ML-r2SCAN+rVV10 predicts that the (001) surface of CsZnCrTe3 [P21/m] has an isotropic surface stress f (tensile positive) of 0.15 N/m.
ML-r²SCAN predicts that ZnPdPtBa [R3m, rhombohedral] has a formation enthalpy with spin-orbit coupling of -0.66 eV/atom.
ML-r²SCAN gives TaB₄Ga [P4/mmm, tetragonal] a minimum principal-axis bare plasma energy ħω_p,min of 4.05 eV.
ML-r²SCAN predicts that Fe₅Hf₄Gd [P4/mmm, tetragonal] has a lowest free-carrier plasma energy of 2.31 eV.
ML-r2SCAN+U predicts that RhMo₃VCa₂O₁₅ [P1, triclinic] has a net magnetization of 0.001 μ_B/atom.
ML-r²SCAN gives Sc3NiZn2 [Cmmm] a Poisson ratio (ν) of 0.285.
ML-r²SCAN gives Cr₂Hf₂Ba₄Se₁₁ [P-1, triclinic] a mean-field critical temperature of 131 K.
ML-r²SCAN predicts that Ba₂IrO₈H₈ [P-1, triclinic] has a spin-orbit-corrected cohesive energy E_coh of 4.23 eV/atom.